1. orthorhombic La₄GeTe₃ (space group Cmmm, No. 65): ML-r²SCAN+rVV10 shear modulus 32.2 GPa
2. non-crystalline Hf₂₄.₁Si₁₇.₅O₈.₈N₄₉.₆: ML-DFT (r2SCAN) (remark: a learned potential made the glass) static dielectric constant 18.1
3. PtSe₂ monolayer supported on RhTe₂: ML-r²SCAN+rVV10 unrelaxed work of separation 0.38 J/m²
4. non-crystalline aluminum lanthanum tantalum silicon oxide (Al₀.₃₆La₀.₂₇Ta₀.₁₉Si₀.₁₈O₁.₇₈): an ML model of a learned potential density 5.00 g/cm³
5. film of SnO₂(101) on Zr₃GeO₈(101), lattice match 2: ML-r²SCAN+rVV10 with HSE06 band edges valence offset (film less substrate) 0.01 eV
6. amorphous Si54Zn25W15In6 oxide: ML-r²SCAN with HSE06's shift (remark: a learned potential made the glass; this method failed a lab check) estimated Tauc gap 4.61 eV
7. tetragonal SiTeO₃ (space group P4₁, No. 76): ML-r²SCAN+rVV10 mean lattice thermal conductivity with one isotope of each element at 300 K by the Boltzmann equation in r2SCAN 2.19 W/(m K)
8. triclinic C₉H₁₀Br₂O (space group P1̄, No. 2): ML-r²SCAN+rVV10 mean electron effective mass 4.6 electron masses
9. junction between InP₀.₈₁₂₅Sb₀.₁₈₇₅ and In₀.₄₃₇₅Al₀.₅Ga₀.₀₆₂₅As, coherently strained to (001)-oriented AlAs₀.₄₃₇₅Sb₀.₅₆₂₅: ML-HSE06 + SOC (remark: this method failed a lab check) electron barrier from the first layer into the second 0.27 eV
10. orthorhombic Mn₅V₄O₁₂ (space group Ama2, No. 40): ML-r²SCAN+U, with HSE06's ε∞ static dielectric constant 16.8
11. KLiBeBr4 (space group P21/m): ML-r²SCAN+rVV10 mean electron effective mass 0.38 electron masses
12. Al(111)/hexagonal InS(0001): ML-r²SCAN+rVV10 with HSE06 band edges (remark: this method failed a lab check) electron barrier -0.21 eV